| formula | space group | theory | result |
|---|---|---|---|
| LaPdGeAs | P4/nmm | ML-r²SCAN | imaginary dielectric function ε2 (interband only) at 3 eV 11.0 |
| Sr2MgU3Ni3As7 | C2/m | ML-r²SCAN | ε1 at 633 nm 7.3 |
| SiSbAs | Pbam | ML-r²SCAN | TD 207 K |
| Co4Ge3 | R-3 | ML-r²SCAN | crystal binding energy relative to isolated atoms 4.37 eV per atom |